The numbers that follow are not calculations or measurements: all are machine-learned estimates of what the specified method would give. Some random noise has been added.

The estimated r2SCAN+rVV10 data give the film-substrate work of separation (including relaxation, with the impurity remaining on the surface where it is more stable) for the Fe(110)/Zr-ended ZrB2(0001) (aluminium diboride structure) interface after the addition of a sheet density of 1.2e15 O atoms per cm² (remark: this method has passed no lab check, and failed one on pairs that react) as 1.1 J/m2.
In the estimated r2SCAN description of Nb(110) in contact with BaF2(110) (fluorite structure) across an interface containing an amount of C equivalent to 0.29 ML (remark: not checked against measurements), the relaxed work of separation (cost per unit area of detaching the film, with the impurity on the more favourable face) is 0.2 J/m².
According to estimated HSE06, the overall cluster binding energy (all species neutral, positive when more stable than the fully separated parts) for the vacancy-dopant cluster CMg3V in Ge equals 2.4 eV.
We report the estimated HSE06 vacancy-dopant cluster binding energy (amount by which the neutral cluster lies below all its isolated neutral parts) for a vacancy decorated with three S and one N on adjacent substitutional sites in Ge (Fd-3m) as 8.2 eV.
With the estimated HSE06 functional, the binding energy (neutral pair relative to its separate neutral parts, positive if bound) for Mg on a host lattice site as a nearest neighbour of one Fe atom in place of a host Si atom in silicon works out to 1.1 eV.
As for Se at a site normally held by As in the first coordination shell of a single P atom replacing As in AlAs, the association energy (energy released on pairing, with all species neutral) with estimated HSE06 comes out at 0.3 eV.
What does estimated HSE06 give for the pair stabilization energy (energy saved by combining two neutral defects into a neutral complex) of interstitial B immediately neighbouring Sn at a site normally held by Ge in Ge (Fd-3m)? about 0.70 eV.
The estimated r2SCAN number for the minimum segregation energy (interface minus semiconductor interior, at the most favourable site) of a substitutional C atom located at the SiGe(001)/Gd boundary (remark: an idealized interface) is -2.4 eV.
Q: What is the estimated r2SCAN+rVV10 relaxed separation work (lower of the values for leaving the impurity on the film or on the substrate) for the Ca(001)/Hf-ended aluminium diboride-type HfB2(0001) interface after the addition of N at an areal density of 5.3 nm^-2 (remark: this method has passed no lab check, and failed one on pairs that react)? A: 2.1 J/m2.
Note that the estimated r2SCAN work of separation (relaxed separated slabs minus the joined interface, per unit area, with the impurity on its preferred side) for a film of In(101) on MoC(10-11) (tungsten carbide structure) with 1.25 ML of F at the interface (remark: not checked against measurements) is 1.05 J/m2.
For the nearest-neighbour configuration of substitutional Ta on the Be site and the V_O defect in wurtzite BeO, we find the estimated HSE06 binding energy (separated minus paired, all defects neutral) to be 0.79 eV.
